Estimates, from a fitted model

Columns: ML-estimated κ_L [W/mK]; ML-estimated heat conductivity [W/(m K)]
Nd0.85Zr4P0.06Sb11.94 1.41 5.6
AuNiSc 5.7 29.2
Nd<sub>3.6</sub>Er<sub>0.4</sub>Bi<sub>3</sub> 2.41 3.39
NbSc<sub>3</sub>Si<sub>2</sub>Te<sub>5</sub> 2.83 1.95
NiTaP 8.9 7.3
PrGaSbPt<sub>4</sub> 1.53 12.8
CoSi<sub>0.99</sub>Ge<sub>0.01</sub> 9.8 7.6
Sr3AlSb2.8As0.2 1.07 1.04